Machine-learning estimates (not first-principles results)

* zinc diphosphide (ZnP₂) [P4₃2₁2], selenium substitutional on phosphorus (Se_P): ML-hybrid DFT (HSE06) (remark: further charges may be stable) charge-state transition level (0/-) under the CBM 0.39 eV